Surrogate-model predictions for known or invented materials

beta-W, isolated Ti impurity; ML-r2SCAN; E_sol relative to the pure solute element -0.39 eV
Ba2ScTaS6 in R-3m; ML-r2SCAN; r2SCAN-BTE orientationally averaged lattice thermal conductivity at 300 K in the isotopically pure limit 1.15 W/(m K)
CsLuGeSe3 in P2_1/m; ML-r2SCAN+rVV10; E_form -1.41 eV/atom
C2/m CuNbO3(021) on Fd-3m Si(100); ML-r2SCAN+rVV10 with HSE06 band edges; ΔEv (CuNbO3 relative to Si) -1.16 eV
Cd2PO3N in P-1, O monovacancy (V(O)); ML-r2SCAN with HSE06 band edges (remark: further charges may be stable); (0/+1) charge transition level above the VBM 1.53 eV
Ba6GaRu2O12 in C2/m; ML-r2SCAN+U; bulk modulus 110 GPa
Pnma Pd3B(001) on I-42d ZnGeAs2(110); ML-r2SCAN+rVV10 (remark: this method failed a lab check); W_sep 1.94 J/m^2
Cs4Ni3H10 in Cmce, Ga on Ni's site; ML-r2SCAN with HSE06 band edges (remark: further charges may be stable); (0/+1) charge transition level above the VBM 1.90 eV